Crystal, Space group, System, Method, Mean tensile surface stress (τ11 + τ22)/2 [N/m]
NdYSc2O6 (neodymium yttrium scandium oxide), P21/m, (10-1) face, ML-r2SCAN, 1.1